| formula | method | remark | mass density (ρ) [g/cm³] |
|---|---|---|---|
| non-crystalline Si0.62La0.2Ga0.18O1.5N0.2 | ML-r²SCAN+rVV10 | a learned potential made the glass | 3.8 |